Estimates for ideal, clean interfaces

Within estimated r2SCAN+rVV10, tungsten mononitride (0001) (P$\bar{6}$m2) grown on Hf$_3$Ge$_2$(100) (P4/mbm) is found to have an interfacial work of separation of 4.56 J/m².
Fm-3m YSb(100) on Fd-3m YNi2(111) was studied in estimated r2SCAN+rVV10, where its interfacial work of separation equals 1.95 J/m².
P42/mnm MoO2(100) on P21/m HfS3(001) was studied in estimated r2SCAN+rVV10 (remark: this method failed a lab check: work of separation), where its interfacial work of separation equals 0.23 J/m².
praseodymium oxytelluride (101) (I4/mmm) grown on copper(I) bromide (111)A (F$\bar{4}$3m) was studied in estimated r2SCAN+rVV10, where its interfacial work of separation equals 0.73 J/m².
Ca$_3$GeO(121) (Imma) grown on gallium phosphide (110) (F$\bar{4}$3m) was studied in estimated r2SCAN+rVV10, where its interfacial work of separation equals 1.14 J/m².
Within estimated r2SCAN+rVV10, V$_2$GaC(0001) (P6$_3$/mmc) grown on ZrNi$_3$(10$\bar{1}$0) (P6$_3$/mmc) is found to have an interfacial work of separation of 5.2 J/m².
hafnium disilicide (010) (Cmcm) grown on zirconium monosilicide (010) (Cmcm) was studied in estimated r2SCAN+rVV10, where its interfacial work of separation equals 4.05 J/m².
Ti$_3$AlC(100) (Pm$\bar{3}$m) grown on titanium disilicide (010) (Fddd) was studied in estimated r2SCAN+rVV10, where its interfacial work of separation equals 3.4 J/m².
Within estimated r2SCAN+rVV10, hafnium dodecaboride (111) (Fm$\bar{3}$m) grown on YRh$_2$(111) (Fd$\bar{3}$m) is found to have an interfacial work of separation of 5.56 J/m².
dysprosium(0001) (P6$_3$/mmc) grown on dinickel germanide (100) (Pnma) was studied in estimated r2SCAN+rVV10, where its interfacial work of separation equals 3.32 J/m².
Within estimated r2SCAN+rVV10, LaMg$_2$(111) (Fd$\bar{3}$m) grown on zirconium(10$\bar{1}$0) (P6$_3$/mmc) is found to have an interfacial work of separation of 2.5 J/m².
Within estimated r2SCAN+rVV10, HfRu(110) (Pm$\bar{3}$m) grown on antimony(0001) (R$\bar{3}$m) is found to have an interfacial work of separation of 1.89 J/m².